Learned estimates of DFT results for possibly hypothetical materials.

We ran ML-r²SCAN+rVV10 on Zn2Ti3Se2S6 (P4332) and found that its vibrational free energy at 1000 K is -334 meV/atom.